Surrogate-model predictions

Compound & Theory & Work of separation [J/m²] \\
\hline
YScO$_{3}$(100) [Pnma] covered by YPtSb(110) [F$\bar{4}$3m] & ML-predicted r²SCAN+rVV10 & 1.19 \\